Estimated by a model fitted to DFT

| Formula | Theory | Remark | Work of separation [J/m2] |
|---|---|---|---|
| Pd7Se4(010) (P21212)/hafnium oxide (10-1) (P21/c) interface | estimated r2SCAN+rVV10 | this method failed a lab check: work of separation | 1.18 |
| ZrRh3(100) (Pm-3m)/Pd2Ge(10-10) (P-62m) interface | estimated r2SCAN+rVV10 | - | 3.82 |
| strontium fluoride (110) (Fm-3m)/lead titanate (210) (P4mm) interface | estimated r2SCAN+rVV10 | - | 1.04 |
| Mo-terminated A15-type trimolybdenum silicide (110) with a gold(001) overlayer | estimated r2SCAN+rVV10 | this method has passed no lab check, and failed one on pairs that react | 3.47 |
| scandium monosilicide (010) (Cmcm)/distrontium silicide (010) (Pnma) interface | estimated r2SCAN+rVV10 | this method failed a lab check: work of separation | 1.18 |
| hafnium(10-11) (P63/mmc)/Zr2InN(0001) (P63/mmc) interface | estimated r2SCAN+rVV10 | - | 3.74 |
| Cmcm ZrGe2(021) on Pnnm NiSb2(110) | estimated r2SCAN+rVV10 | - | 2.04 |
| 4H silicon carbide (10-10)/gadolinium titanate (100) (Fd-3m) interface | estimated r2SCAN+rVV10 | - | 1.8 |
| thorium(110) (Fm-3m)/molybdenum diphosphide (111) (Cmc21) interface | estimated r2SCAN+rVV10 | - | 2.9 |
| strontium selenide (100) (Fm-3m)/cadmium diphosphide (010) (Pna21) interface | estimated r2SCAN+rVV10 | - | 0.47 |
| V-terminated aluminium diboride-type vanadium diboride (0001) with a potassium(110) overlayer | estimated r2SCAN+rVV10 | this method has passed no lab check, and failed one on pairs that react | 0.82 |
| scheelite-type barium tungstate (101) with a CuPd(110) overlayer | estimated r2SCAN+rVV10 | this method failed a lab check: a work of adhesion's change between two substrates | 0.64 |
| pentavanadium trisilicide (110) (I4/mcm)/antimony(01-15) (R-3m) interface | estimated r2SCAN+rVV10 | - | 2.65 |
| niobium gallium carbide (0001) (P63/mmc)/NbGa3(101) (I4/mmm) interface | estimated r2SCAN+rVV10 | - | 4.08 |
| copper(111) (Fm-3m)/palladium sulfide (101) (P42/m) interface | estimated r2SCAN+rVV10 | this method failed a lab check: work of separation | 1.91 |
| aluminum(111) (Fm-3m)/KSmS2(10-14) (R-3m) interface | estimated r2SCAN+rVV10 | this method failed a lab check: work of separation | 0.66 |